ML estimates for possibly hypothetical materials (not simulated directly):

## Ni(001) on PtSi(011) (MnP structure)
ML-r2SCAN+rVV10 results
remark: this method failed a lab check
work of separation: 3.62 J/m²

## V(110) on Si-ended Mo3Si(110) (A15 structure)
ML-r2SCAN+rVV10 results
remark: this method failed a lab check
work of separation: 4.78 J/m²

## W(110)/Pt-terminated delafossite-type PtCoO2(0001) stack
ML-r2SCAN+rVV10 results
remark: this method failed a lab check
work of separation: 6.52 J/m²

## Ni(001)/SiC(110) (zinc blende type) stack
ML-r2SCAN+rVV10 results
remark: this method failed a lab check
work of separation: 3.91 J/m²

## Cr(110)/Hf-terminated orthorhombic perovskite-type SrHfO3(101) stack
ML-r2SCAN+rVV10 results
remark: this method failed a lab check
work of separation: 1.87 J/m²

## Sn(100)/delafossite-type PdCoO2(01−11) stack
ML-r2SCAN+rVV10 results
remark: this method failed a lab check
work of separation: 1.70 J/m²

## W(110)/litharge-type PbO(001) stack
ML-r2SCAN+rVV10 results
remark: this method failed a lab check
work of separation: 1.06 J/m²

## Ni(001) on MoO2(−101) (tugarinovite structure)
ML-r2SCAN+rVV10 results
remark: this method failed a lab check
work of separation: 2.21 J/m²

## Na(110)/orthorhombic perovskite-type LaInO3(100) stack
ML-r2SCAN+rVV10 results
remark: this method failed a lab check
work of separation: 1.10 J/m²

## Co(0001)/Sn-terminated 211 MAX-type Zr2SnC(0001) stack
ML-r2SCAN+rVV10 results
remark: this method failed a lab check
work of separation: 3.08 J/m²

## Pd(001)/Si3N4(0001) (α-silicon nitride type) stack
ML-r2SCAN+rVV10 results
remark: this method failed a lab check
work of separation: 2.30 J/m²

## Pt(111)/MnP-type NiGe(011) stack
ML-r2SCAN+rVV10 results
remark: this method failed a lab check
work of separation: 3.16 J/m²

## Ti(0001)/CuAl2-type Ta2Si(101) stack
ML-r2SCAN+rVV10 results
remark: this method failed a lab check
work of separation: 4.70 J/m²

## NiAl(110)/ilmenite-type ZnTiO3(0001) stack
ML-r2SCAN+rVV10 results
remark: this method failed a lab check
work of separation: 1.22 J/m²

## AgMg(110)/thortveitite-type Sc2Si2O7(110) stack
ML-r2SCAN+rVV10 results
remark: this method failed a lab check
work of separation: 0.76 J/m²

## Rh(111)/Sn-terminated orthorhombic perovskite-type CaSnO3(010) stack
ML-r2SCAN+rVV10 results
remark: this method failed a lab check
work of separation: 2.18 J/m²

## In(101)/ruthenium diboride-type RuB2(110) stack
ML-r2SCAN+rVV10 results
remark: this method failed a lab check
work of separation: 1.94 J/m²

## CuZn(110) on ZnF2(110) (rutile structure)
ML-r2SCAN+rVV10 results
remark: this method failed a lab check
work of separation: 0.64 J/m²

## Pb(111)/Sr-terminated orthorhombic perovskite-type SrHfO3(010) stack
ML-r2SCAN+rVV10 results
remark: this method failed a lab check
work of separation: 0.54 J/m²

## Re(0001)/anti-CdI2-type Ta2C(01−12) stack
ML-r2SCAN+rVV10 results
remark: this method failed a lab check
work of separation: 4.31 J/m²

## Sn(100)/BaO-terminated cubic perovskite-type BaZrO3(001) stack
ML-r2SCAN+rVV10 results
remark: this method failed a lab check
work of separation: 0.64 J/m²

## Os(0001) on TeO2(100) (paratellurite structure)
ML-r2SCAN+rVV10 results
remark: this method failed a lab check
work of separation: 1.31 J/m²

## AgMg(110)/N-terminated antiperovskite-type Ti3AlN(111) stack
ML-r2SCAN+rVV10 results
remark: this method failed a lab check
work of separation: 2.18 J/m²

## CuAu(101)/Mn5Si3-type Ti5Si3(10−10) stack
ML-r2SCAN+rVV10 results
remark: this method failed a lab check
work of separation: 3.14 J/m²

## Sc(0001)/ζ-Fe2N-type Mo2C(111) stack
ML-r2SCAN+rVV10 results
remark: this method failed a lab check
work of separation: 3.92 J/m²

## AgMg(110)/Ta-terminated TaN(0001) (tungsten carbide type) stack
ML-r2SCAN+rVV10 results
remark: this method failed a lab check
work of separation: 3.35 J/m²

## Na(110)/Ta-terminated aluminium diboride-type TaB2(0001) stack
ML-r2SCAN+rVV10 results
remark: this method failed a lab check
work of separation: 1.52 J/m²

## Pt(111) on B-ended MgB2(0001) (aluminium diboride structure)
ML-r2SCAN+rVV10 results
remark: this method failed a lab check
work of separation: 4.61 J/m²

## Rh(111)/S-terminated 211 MAX-type Ti2SC(0001) stack
ML-r2SCAN+rVV10 results
remark: this method failed a lab check
work of separation: 2.45 J/m²

## Ta(110)/orthorhombic perovskite-type LaInO3(001) stack
ML-r2SCAN+rVV10 results
remark: this method failed a lab check
work of separation: 3.34 J/m²

## Nb(110)/Sr-terminated cubic perovskite-type SrVO3(001) stack
ML-r2SCAN+rVV10 results
remark: this method failed a lab check
work of separation: 1.51 J/m²

## Os(0001)/anti-CdI2-type Nb2C(01−12) stack
ML-r2SCAN+rVV10 results
remark: this method failed a lab check
work of separation: 4.27 J/m²